Surrogate-model predictions

We ran ML-estimated r2SCAN+rVV10 on the cubic Nb₃Pt(100)/rock-salt NdSb(100) interface and found that its work of separation is 2.29 J/m².

When the tetragonal Zr₃Te(110)/body-centered tetragonal In(101) interface is calculated with ML-estimated r2SCAN+rVV10, the work of separation is 3.13 J/m².

We ran ML-estimated r2SCAN+rVV10 on the β-W(100)/hexagonal Tm(101̄0) interface and found that its work of separation is 3.86 J/m².

We ran ML-estimated r2SCAN+rVV10 on the orthorhombic Zr₃AlN(010)/cubic FeCo(110) interface and found that its work of separation is 4.22 J/m².

We ran ML-estimated r2SCAN+rVV10 on the FeB-type ZrGe(001)/monoclinic Pt₆Si₅(001) interface and found that its work of separation is 2.79 J/m².

When the hexagonal SrAg₅(0001)/AuCu3-type TmIn₃(111) interface is calculated with ML-estimated r2SCAN+rVV10, the work of separation is 1.8 J/m².

When the B2 HoRh(111)/tetragonal FePd(101) interface is calculated with ML-estimated r2SCAN+rVV10, the work of separation is 3.34 J/m².

We ran ML-estimated r2SCAN+rVV10 on the orthorhombic ZrGe₂(010)/tetragonal SrMoO₄(001) interface (remark: this method failed a lab check: work of separation) and found that its work of separation is 1.45 J/m².

We ran ML-estimated r2SCAN+rVV10 on the orthorhombic Pd₂B(110)/tetragonal Nb₄O₅(100) interface and found that its work of separation is 3.03 J/m².

We ran ML-estimated r2SCAN+rVV10 on the cubic LiCl(100)/cubic Cu₃NbS₄(100) interface and found that its work of separation is 0.45 J/m².

When the rhombohedral Pt₂Te₃(0001)/trigonal CaCd₂As₂(0001) interface is calculated with ML-estimated r2SCAN+rVV10 (remark: this method failed a lab check: work of separation), the work of separation is 0.44 J/m².

When Pnma PtSi(011) on Fm-3m MnS(100) is calculated with ML-estimated r2SCAN+rVV10 (remark: this method failed a lab check: work of separation), the work of separation is 1.14 J/m².